Machine-learning estimates, not calculations

| Compound | Method | Remark | Result |
|---|---|---|---|
| Zr$_3$Te(100) [I$\bar{4}$] on CuScO$_2$(11$\bar{2}$0) [P6$_3$/mmc] | estimated r2SCAN+rVV10 | this method failed a lab check: work of separation | interface separation energy 1.84 J m-2 |
| Mo(110) [Im$\bar{3}$m] on Ca$_3$WO$_6$(010) [P2$_1$/c] | estimated r2SCAN+rVV10 | this method failed a lab check: work of separation | interface separation energy 2.17 J m-2 |
| Zr(0001)/B-ended aluminium diboride-structured VB$_2$(0001) | estimated r2SCAN+rVV10 | this method has passed no lab check, and failed one on pairs that react | work of interfacial separation per unit area 5.92 J m-2 |
| Mn$_3$Ga(001) [I4/mmm] on NiSb$_2$(010) [Pnnm] | estimated r2SCAN+rVV10 | - | interface separation energy 2.3 J m-2 |
| MgAl$_2$O$_4$(110) [Fd$\bar{3}$m] on LiF(100) [Fm$\bar{3}$m] | estimated r2SCAN+rVV10 | - | interface separation energy 0.63 J m-2 |
| Pm-3n Mo3Si(100) on Ibam Ba2ZnSb2(010) | estimated r2SCAN+rVV10 | this method failed a lab check: work of separation | interface separation energy 1.78 J m-2 |
| ScAs(100) [Fm$\bar{3}$m] on Nb(110) [Im$\bar{3}$m] | estimated r2SCAN+rVV10 | - | interface separation energy 2.96 J m-2 |
| NbN(100) [Fm$\bar{3}$m] on NiSb(10$\bar{1}$1) [P6$_3$/mmc] | estimated r2SCAN+rVV10 | - | interface separation energy 2.11 J m-2 |